Predictions of a model fitted to DFT for known or invented materials (not first-principles results).

When Li5Y2Cu5Sb4 (Immm) is calculated with ML-r2SCAN, the absorption cross section per unit volume of a small sphere in water from 700 to 1350 nm is 5.21 μm²/μm³.

We ran ML-r2SCAN on RhInTh31Ca5 (No. 2) and found that its absorption cross section per unit volume of a small sphere in water from 700 to 1350 nm is 3.06 μm²/μm³.

When Y3LaSb2As2 (No. 166) is calculated with ML-r2SCAN, the absorption cross section per unit volume of a small sphere in water from 700 to 1350 nm is 5.06 μm²/μm³.

When Ag3HgPd2Pt2 (P21) is calculated with ML-r2SCAN, the absorption cross section per unit volume of a small sphere in water from 700 to 1350 nm is 4.91 μm²/μm³.

We ran ML-r2SCAN on CuZrSi (No. 62) and found that its absorption cross section per unit volume of a small sphere in water from 700 to 1350 nm is 5.25 μm²/μm³.

When Nb4TiSi10 (No. 160) is calculated with ML-r2SCAN, the absorption cross section per unit volume of a small sphere in water from 700 to 1350 nm is 4.22 μm²/μm³.

When CaSc4Ge3PdPt3 (No. 62) is calculated with ML-r2SCAN, the absorption cross section per unit volume of a small sphere in water from 700 to 1350 nm is 5.15 μm²/μm³.

We ran ML-r2SCAN on Ir6Zn11ScThCa3 (No. 166) and found that its absorption cross section per unit volume of a small sphere in water from 700 to 1350 nm is 5.16 μm²/μm³.

When PtMg2Si3 (No. 191) is calculated with ML-r2SCAN, the absorption cross section per unit volume of a small sphere in water from 700 to 1350 nm is 7.76 μm²/μm³.

We ran ML-r2SCAN on ZnAuRhCa2 (No. 11) and found that its absorption cross section per unit volume of a small sphere in water from 700 to 1350 nm is 6.96 μm²/μm³.

When Ni2CaBa2 (No. 127) is calculated with ML-r2SCAN, the absorption cross section per unit volume of a small sphere in water from 700 to 1350 nm is 6.59 μm²/μm³.

When Mg2Zn8GaSb2 (C2) is calculated with ML-r2SCAN, the absorption cross section per unit volume of a small sphere in water from 700 to 1350 nm is 2.77 μm²/μm³.

When Au3IrIn24Ti8Mg8 (No. 123) is calculated with ML-r2SCAN, the absorption cross section per unit volume of a small sphere in water from 700 to 1350 nm is 3.72 μm²/μm³.

We ran ML-r2SCAN+rVV10 on Y3La4SbTe3As3 (No. 164) and found that its absorption cross section per unit volume of a small sphere in water from 700 to 1350 nm is 11.1 μm²/μm³.

When PtMo12Ge3 (No. 47) is calculated with ML-r2SCAN, the absorption cross section per unit volume of a small sphere in water from 700 to 1350 nm is 3.06 μm²/μm³.

We ran ML-r2SCAN on PtIrNiSr (No. 160) and found that its absorption cross section per unit volume of a small sphere in water from 700 to 1350 nm is 4.07 μm²/μm³.

When Nb8Ta2Sr4BrO21 (No. 129) is calculated with ML-r2SCAN, the absorption cross section per unit volume of a small sphere in water from 700 to 1350 nm is 7.11 μm²/μm³.

We ran ML-r2SCAN on CaCrRh (P4/nmm) and found that its absorption cross section per unit volume of a small sphere in water from 700 to 1350 nm is 5.11 μm²/μm³.

When Sn10Pd2Mg (No. 69) is calculated with ML-r2SCAN, the absorption cross section per unit volume of a small sphere in water from 700 to 1350 nm is 2.28 μm²/μm³.

When Au5Ti3Sr (No. 51) is calculated with ML-r2SCAN, the absorption cross section per unit volume of a small sphere in water from 700 to 1350 nm is 5.88 μm²/μm³.

When Ir7Si17 (No. 225) is calculated with ML-r2SCAN, the absorption cross section per unit volume of a small sphere in water from 700 to 1350 nm is 7.96 μm²/μm³.

When Y2Sc10Al3Ga10Rh6 (R-3m) is calculated with ML-r2SCAN, the absorption cross section per unit volume of a small sphere in water from 700 to 1350 nm is 5.40 μm²/μm³.

We ran ML-r2SCAN on AgNi8CuZr6Y4 (No. 187) and found that its absorption cross section per unit volume of a small sphere in water from 700 to 1350 nm is 5.37 μm²/μm³.

When Pb3Zr5C (No. 193) is calculated with ML-r2SCAN, the absorption cross section per unit volume of a small sphere in water from 700 to 1350 nm is 5.04 μm²/μm³.

When Bi5SnLa6 (No. 12) is calculated with ML-r2SCAN+rVV10, the absorption cross section per unit volume of a small sphere in water from 700 to 1350 nm is 7.96 μm²/μm³.

When ZnNi2 (No. 63) is calculated with ML-r2SCAN, the absorption cross section per unit volume of a small sphere in water from 700 to 1350 nm is 4.08 μm²/μm³.

When Pd4In5AlYCa (No. 22) is calculated with ML-r2SCAN, the absorption cross section per unit volume of a small sphere in water from 700 to 1350 nm is 4.77 μm²/μm³.

When Fe3Mg9Sr3BaSi2Ge6 (No. 194) is calculated with ML-r2SCAN, the absorption cross section per unit volume of a small sphere in water from 700 to 1350 nm is 4.09 μm²/μm³.

When La2Au5Pd3 (Ibam) is calculated with ML-r2SCAN, the absorption cross section per unit volume of a small sphere in water from 700 to 1350 nm is 5.84 μm²/μm³.

When HgRbBr3 (No. 221) is calculated with ML-r2SCAN+rVV10, the absorption cross section per unit volume of a small sphere in water from 700 to 1350 nm is 2.72 μm²/μm³.

We ran ML-r2SCAN on Al2AuY2 (No. 127) and found that its absorption cross section per unit volume of a small sphere in water from 700 to 1350 nm is 6.37 μm²/μm³.

We ran ML-r2SCAN on SnZn5Zr6 (No. 71) and found that its absorption cross section per unit volume of a small sphere in water from 700 to 1350 nm is 5.63 μm²/μm³.